These notes report only estimates from a machine-learned model of what the named methods would give, not calculations or measurements. Some random noise has been added.

The surrogate HSE06 result for the cumulative binding energy of a cluster of one Se and three In substituted next to a vacancy in germanium (remark: all defects neutral) is 5.3 eV.
Based on surrogate HSE06, the pair dissociation energy (energy needed to split the neutral pair into isolated neutral defects) for the O_i defect immediately neighbouring the H_S substitutional defect in ZnS (F-43m) is estimated at 3.7 eV.
According to surrogate r2SCAN, the dopant segregation energy for the ScSi/Si(111) interface with a substitutional Sb atom (remark: an idealized interface) equals -0.76 eV.
When the nearest-neighbour pair of the Te_Si substitutional defect and H occupying one Si site in silicon is treated with surrogate HSE06, the pair binding strength (energy by which the neutral pair lies below its separate neutral constituents) is 3.1 eV.
The value we adopt for the surrogate r2SCAN+rVV10 film-substrate work of separation (including relaxation, with the impurity remaining on the surface where it is more stable) of the Mo(110)-on-TiO2-ended cubic perovskite-type SrTiO3(001) interface carrying 4.9e14 Si atoms per square centimetre (remark: this method failed a lab check: a work of adhesion's change between two substrates) is 1.27 J/m2.
Method: surrogate r2SCAN+rVV10; property: relaxed work of separation (impurity left on the energetically preferred surface); structure: the Pt(111)/GeO2(101) (rutile structure) interface with B at 2/3 monolayer coverage (remark: this method failed a lab check: a work of adhesion's change between two substrates); value: 2.77 J/m2.
As for Au(001) bonded to B-ended aluminium diboride-type NbB2(0001) with 4.0 Zr atoms per square nanometre in between (remark: not checked against measurements), the relaxed work of separation (impurity left on the energetically preferred surface) with surrogate r2SCAN comes out at about 2.6 J/m².
